Estimated by a model fitted to DFT

- bcc tungsten(100) on top of hexagonal magnesium(10-11): ML-estimated r2SCAN+rVV10 interfacial work of separation 3.29 J/m^2
- marcasite-type osmium diantimonide (010) on top of rhombohedral barium hexafluorosilicate (11-20): ML-estimated r2SCAN+rVV10 interfacial work of separation 0.26 J/m^2
- hexagonal Pt2Ge(10-11) on top of trigonal silicon ditelluride (0001): ML-estimated r2SCAN+rVV10 interfacial work of separation 1.53 J/m^2
- body-centered tetragonal indium(001) on top of cubic scandium trialuminide (100): ML-estimated r2SCAN+rVV10 interfacial work of separation 1.58 J/m^2
- Pm-3m LaZn(110) on R-3 La4Ti3O12(10-14): ML-estimated r2SCAN+rVV10 (remark: this method failed a lab check: work of separation) interfacial work of separation 1.81 J/m^2
- bcc tungsten(110) on top of hexagonal NbAu2(11-20): ML-estimated r2SCAN+rVV10 interfacial work of separation 5.32 J/m^2
- cubic ZrRu(100) on top of orthorhombic Zr2Se(010): ML-estimated r2SCAN+rVV10 interfacial work of separation 4.13 J/m^2
- Pm-3m Pd3Sn(111) on Imm2 Cu2GeTe3(121): ML-estimated r2SCAN+rVV10 interfacial work of separation 1.47 J/m^2